According to an ML model of a dielectric-dependent hybrid with spin–orbit coupling, KNbO3/LaGaxSc1−xO3 (x = 0.5) (substrate: Ba0.5Ca0.5Sn0.75Ti0.25O3(001)) (remark: this method failed a lab check) has a valence band offset E_v(KNbO3) − E_v(LaGa0.5Sc0.5O3) of 0.2 eV. According to ML-DFT (r2SCAN), lithium silver fluoride (LiAg4F7) (space group P1) has an incompressibility of 51 GPa. At the ML-hybrid DFT (HSE06) level, non-crystalline Sm0.04Ge0.19Te0.64Se0.13 (remark: a learned potential made the glass) shows an estimated energy gap excluding band tails of 1.4 eV. According to ML-DFT (r2SCAN), the Ti-Nb-Pt compound Ti4NbPt5 (space group P4/mmm) has a ħω_p of 5.2 eV. At the ML-DFT (r2SCAN) level, the Au-Co-Fe compound AuCo4Fe (space group F-43m) shows an estimated energy band gap of 0.0 eV. According to ML-r2SCAN+rVV10, potassium calcium scandium bromide (KCaScBr6) (space group P-31c) has an electron band mass of 21 m0. According to ML-r2SCAN+rVV10, MgGaS2Br (space group R3) has an incompressibility of 33 GPa. According to ML-HSE06 with spin–orbit coupling, In0.4375Ga0.5625As0.0625P0.9375/Ge1−xSnx (x = 0.125) (substrate: AlAs(001)) (remark: this method failed a lab check) has a conduction band offset E_c(Ge0.875Sn0.125) − E_c(In0.4375Ga0.5625As0.0625P0.9375) of -0.3 eV. According to an ML model of a dielectric-dependent hybrid with spin–orbit coupling, β-(AlxGa1−x)2O3 (x = 0.375)/β-(InxGa1−x)2O3 (x = 0.125) (substrate: β-In0.25Ga1.75O3(010)) (remark: this method failed a lab check) has a valence band offset E_v(β-Al0.75Ga1.25O3) − E_v(β-In0.25Ga1.75O3) of 0.1 eV. At the ML-r2SCAN+U level, AuSi4O8 (space group I4/m) shows a formation energy from the elements of -2.6 eV atom⁻¹. At the ML-r2SCAN+U level, the (100) surface of NiTa2O6 (space group P42/mnm) shows an E_surf of 1.3 J/m^2. According to ML-r2SCAN+U, the Ca4Al6PoO12 (110) surface (space group I-43m) has an E_surf of 1.3 J/m^2. According to ML-r2SCAN+rVV10, ZnCN2 (space group Cmcm) (remark: without LO-TO splitting) has a maximum zone-center phonon frequency (no LO-TO splitting) of 2164 cm-1. At the ML-DFT (r2SCAN) level, Ba3B4Pb5C9O35 (space group C2/m) shows an average linear thermal expansion coefficient at 300 K of 11 ppm/°C. According to ML-DFT (r2SCAN), the (010) surface of MnZnS2O8 (space group Fdd2) has a VBM depth below vacuum of 7.2 eV. At the ML-r2SCAN+rVV10 level, non-crystalline Sn0.13Se0.6S0.27 (remark: a learned potential made the glass) shows a tensile modulus of 13 GPa.